compound	symmetry	case	method	thermal-conductivity-weighted median phonon lifetime [ps]
Sr3MnB4O11	R-3m	at 300 K	ML-r²SCAN+U	7.6
ZnCdTe2O8	P1	at 300 K	ML-r2SCAN	8.7
LaScGa6IrO15	P2	at 300 K	ML-r2SCAN	7.9
KSrP	P-62m	at 300 K	ML-r²SCAN+rVV10	6.4